Output of a DFT surrogate for possibly hypothetical materials (not calculations)

When a ZrPtGe(001) (Pnma) contact on Sr₄As₂O(001) (I4/mmm) is calculated with ML-r2SCAN+rVV10 with HSE06 band edges (remark: this method failed a lab check), the n-type Schottky barrier height is 0.5 eV.
We ran ML-r2SCAN+rVV10 with HSE06 band edges on a HfGe₂(010) (Cmcm) contact on BaSe₃(100) (P4̄2₁m) (remark: this method failed a lab check) and found that its n-type Schottky barrier height is 0.9 eV.